Machine-learning estimates for materials that may not exist (not calculations).

## amorphous Ta74Sc26 oxynitride with 19% N
ML-r2SCAN with HSE06's shift results
remark: a learned potential made the glass; this method failed a lab check
estimated Tauc gap: 3.80 eV

## amorphous Se₄₅Te₄₃Ge₁₂
ML-r2SCAN with HSE06's shift results
remark: a learned potential made the glass; this method failed a lab check
estimated Tauc gap: 0.90 eV

## amorphous TiO₂-Bi₂O₃ (molar ratio 91.3:8.7)
ML-r2SCAN with HSE06's shift results
remark: a learned potential made the glass; this method failed a lab check
estimated Tauc gap: 3.78 eV

## amorphous HfO₂–Ta₂O₅–GeO₂ (53.3 mol% HfO₂, 18.3 mol% Ta₂O₅, 28.4 mol% GeO₂)
ML-r2SCAN with HSE06's shift results
remark: a learned potential made the glass; this method failed a lab check
estimated Tauc gap: 5.02 eV

## amorphous MgO–Al₂O₃–SiO₂ (39.8 mol% MgO, 20.5 mol% Al₂O₃, 39.8 mol% SiO₂)
ML-r2SCAN with HSE06's shift results
remark: a learned potential made the glass; this method failed a lab check
estimated Tauc gap: 5.72 eV

## amorphous S₄₇Sb₃₁Se₁₇Ge₅
ML-r2SCAN with HSE06's shift results
remark: a learned potential made the glass; this method failed a lab check
estimated Tauc gap: 1.76 eV

## amorphous Y₂O₃–SiO₂–WO₃–ZrO₂ (60 mol% Y₂O₃, 24 mol% SiO₂, 9.6 mol% WO₃, 6.4 mol% ZrO₂)
ML-r2SCAN with HSE06's shift results
remark: a learned potential made the glass; this method failed a lab check
estimated Tauc gap: 4.70 eV

## non-crystalline Al-Hf-Si-O-N (cation ratio Al:Hf:Si = 55:34:11, N/(N+O) = 0.05)
ML-r2SCAN with HSE06's shift results
remark: a learned potential made the glass; this method failed a lab check
estimated Tauc gap: 5.30 eV

## amorphous ZnO–Al₂O₃–SiO₂–P₂O₅ (45 mol% ZnO, 21.2 mol% Al₂O₃, 30 mol% SiO₂, 3.8 mol% P₂O₅)
ML-r2SCAN with HSE06's shift results
remark: a learned potential made the glass; this method failed a lab check
estimated Tauc gap: 4.41 eV

## amorphous Mo74Lu19La7 oxide
ML-r2SCAN with HSE06's shift results
remark: a learned potential made the glass; this method failed a lab check
estimated Tauc gap: 4.11 eV

## amorphous WO₃–TiO₂ (72 mol% WO₃, 28 mol% TiO₂)
ML-r2SCAN with HSE06's shift results
remark: a learned potential made the glass; this method failed a lab check
estimated Tauc gap: 4.02 eV

## amorphous Se₅₉Sb₂₆Ge₁₅
ML-r2SCAN with HSE06's shift results
remark: a learned potential made the glass; this method failed a lab check
estimated Tauc gap: 1.37 eV

## amorphous As₄₂Se₃₁S₂₇
ML-r2SCAN with HSE06's shift results
remark: a learned potential made the glass; this method failed a lab check
estimated Tauc gap: 1.73 eV

## amorphous Ti60Ta30Ba6Nb4 oxide
ML-r2SCAN with HSE06's shift results
remark: a learned potential made the glass; this method failed a lab check
estimated Tauc gap: 4.17 eV

## amorphous Si₀.₇₂B₀.₁₁Al₀.₁La₀.₀₇O₀.₇₃N₀.₇₆
ML-r2SCAN with HSE06's shift results
remark: a learned potential made the glass; this method failed a lab check
estimated Tauc gap: 4.98 eV

## amorphous Nb₂O₅-Ta₂O₅ (molar ratio 71:29)
ML-r2SCAN with HSE06's shift results
remark: a learned potential made the glass; this method failed a lab check
estimated Tauc gap: 4.21 eV

## amorphous Se₄₃Si₃₄As₂₃
ML-r2SCAN with HSE06's shift results
remark: a learned potential made the glass; this method failed a lab check
estimated Tauc gap: 1.94 eV

## amorphous SiO₂–CaO–SrO–Al₂O₃ (59.4 mol% SiO₂, 24 mol% CaO, 12.5 mol% SrO, 4.2 mol% Al₂O₃)
ML-r2SCAN with HSE06's shift results
remark: a learned potential made the glass; this method failed a lab check
estimated Tauc gap: 6.43 eV

## amorphous Ge₅₅S₃₁Sb₁₄
ML-r2SCAN with HSE06's shift results
remark: a learned potential made the glass; this method failed a lab check
estimated Tauc gap: 0.45 eV

## amorphous Zr59Ni23Si18 oxide
ML-r2SCAN with HSE06's shift results
remark: a learned potential made the glass; this method failed a lab check
estimated Tauc gap: 4.97 eV

## amorphous SiO₂-La₂O₃ (molar ratio 88.9:11.1)
ML-r2SCAN with HSE06's shift results
remark: a learned potential made the glass; this method failed a lab check
estimated Tauc gap: 6.58 eV

## amorphous ZrO₂–La₂O₃–HfO₂ (51.2 mol% ZrO₂, 25 mol% La₂O₃, 23.8 mol% HfO₂)
ML-r2SCAN with HSE06's shift results
remark: a learned potential made the glass; this method failed a lab check
estimated Tauc gap: 5.26 eV

## amorphous Y₂O₃–B₂O₃–SiO₂–GeO₂ (22.9 mol% Y₂O₃, 16 mol% B₂O₃, 30.6 mol% SiO₂, 30.6 mol% GeO₂)
ML-r2SCAN with HSE06's shift results
remark: a learned potential made the glass; this method failed a lab check
estimated Tauc gap: 5.71 eV

## amorphous Si₀.₅₂Al₀.₄₈O₀.₉₂N₀.₅₆
ML-r2SCAN with HSE06's shift results
remark: a learned potential made the glass; this method failed a lab check
estimated Tauc gap: 5.25 eV

## amorphous Al₂O₃–HfO₂–ZrO₂ (38.9 mol% Al₂O₃, 52.8 mol% HfO₂, 8.3 mol% ZrO₂)
ML-r2SCAN with HSE06's shift results
remark: a learned potential made the glass; this method failed a lab check
estimated Tauc gap: 5.67 eV

## amorphous Ge₅₅Se₂₉Sb₁₆
ML-r2SCAN with HSE06's shift results
remark: a learned potential made the glass; this method failed a lab check
estimated Tauc gap: 0.41 eV

## amorphous S₃₉Te₃₆Ge₁₉Se₆
ML-r2SCAN with HSE06's shift results
remark: a learned potential made the glass; this method failed a lab check
estimated Tauc gap: 1.05 eV

## amorphous As₆₁Te₂₅Ge₁₄
ML-r2SCAN with HSE06's shift results
remark: a learned potential made the glass; this method failed a lab check
estimated Tauc gap: 0.67 eV

## amorphous Se₄₃Sb₂₂Ag₁₉Si₁₆
ML-r2SCAN with HSE06's shift results
remark: a learned potential made the glass; this method failed a lab check
estimated Tauc gap: 0.78 eV

## amorphous Si88La12 oxynitride with 52% N
ML-r2SCAN with HSE06's shift results
remark: a learned potential made the glass; this method failed a lab check
estimated Tauc gap: 4.88 eV

## amorphous Ta₂O₅-ZrO₂ (molar ratio 68.1:31.9)
ML-r2SCAN with HSE06's shift results
remark: a learned potential made the glass; this method failed a lab check
estimated Tauc gap: 4.69 eV

## amorphous La₀.₄₃Hf₀.₃₈Sc₀.₁₉O₀.₆₈N₀.₆₈
ML-r2SCAN with HSE06's shift results
remark: a learned potential made the glass; this method failed a lab check
estimated Tauc gap: 3.08 eV